ML-r2SCAN+rVV10 with HSE06 band edges predicts that a rhombohedral YOF(0001)/corundum-type Rh₂O₃(11-23) stack has a valence-band offset (YOF minus Rh₂O₃) of -1.41 eV. ML-r2SCAN+rVV10 with HSE06 band edges predicts that a scheelite-type CaWO₄(001)/sillenite-type Bi₁₂GeO₂₀(100) stack has a valence-band offset (CaWO₄ minus Bi₁₂GeO₂₀) of -1.25 eV. ML-r2SCAN+rVV10 with HSE06 band edges gives a cubic PbS(100)/cuprite Cu₂O(110) stack a valence-band offset (PbS minus Cu₂O) of 0.24 eV. ML-r2SCAN+rVV10 with HSE06 band edges gives a hexagonal SrAs(10-10)/cubic Xe(111) stack a valence-band offset (SrAs minus Xe) of 5.21 eV. ML-r2SCAN+rVV10 with HSE06 band edges predicts that P-62m CaAgP(10-10) on I41/a SrWO4(001) has a valence-band offset (CaAgP minus SrWO₄) of 5.25 eV. ML-r2SCAN+rVV10 with HSE06 band edges gives a rhombohedral CaCN₂(01-12)/cubic KMnF₃(111) stack a valence-band offset (CaCN₂ minus KMnF₃) of 0.72 eV. ML-r2SCAN+rVV10 with HSE06 band edges gives a tetragonal ZnF₂(100)/SiC(100) [F-43m] stack, coincidence cell 2 a valence-band offset (ZnF₂ minus SiC) of -3.76 eV. ML-r2SCAN+rVV10 with HSE06 band edges predicts that P63/mmc InSe(0001) on Pm-3m TlCl(110) has a valence-band offset (InSe minus TlCl) of 0.22 eV.